Surrogate-model predictions

wurtzite GaN, C_Ga-F_N pair by estimated HSE06 -> binding energy (positive if they attract) (between neutral defects) 2.12 eV
4H-SiC, Ga_C-N_C pair by estimated HSE06 -> binding energy (positive if they attract) (Ga_C(+1) + N_C(+1) → Ga_C–N_C(+2)) 0 eV
quartz (SiO2) (P3_221), Na_Si-O_i pair by surrogate HSE06 (remark: shallow levels aren't counted) -> transition level above valence band (-3/-4) 6.67 eV
monoclinic HfO2, B_Hf-P_O pair by ML-HSE06 (remark: shallow levels aren't counted) -> transition level above valence band (+4/+2) 2.26 eV
h-BN (P63/mmc), O on N's site next to interstitial Be by surrogate HSE06 (remark: shallow levels aren't counted) -> transition level above valence band (+1/0) 4.77 eV
molybdenite (MoS2) (P6_3/mmc), N_i-O_i pair by estimated HSE06 -> binding energy (positive if they attract) (Fermi level at the conduction band's bottom) 0.55 eV
HfZrO4 (Pc), Al on Hf's site next to Be on Zr's site, an ordered alloy by surrogate HSE06 -> binding energy (positive if they attract) (Al_Hf(-1) + Be_Zr(-2) → Al_Hf–Be_Zr(-3)) 0.04 eV
corundum (Al2O3), La_Al-Na_Al pair by estimated HSE06 (remark: shallow levels aren't counted) -> transition level above valence band (+2/+1) 0.27 eV
alpha-SnO (P4/nmm), In_Sn-Cr_i pair by ML-estimated HSE06 (remark: shallow levels aren't counted) -> transition level below conduction band (+2/+1) 0.19 eV
periclase (MgO), Ag_Mg-La_Mg pair by estimated HSE06 -> binding energy (positive if they attract) (Ag_Mg(-1) + La_Mg(+1) → Ag_Mg–La_Mg(0)) 0.52 eV
tetragonal SrTiO3, N_O-N_i pair by ML-predicted HSE06 -> binding energy (positive if they attract) (Fermi level at the conduction band's bottom) 0.04 eV
diamond cubic Si, Y_Si-Li_i pair by surrogate HSE06 -> binding energy (positive if they attract) (Y_Si(-1) + Li_i(+1) → Y_Si–Li_i(0)) 0.76 eV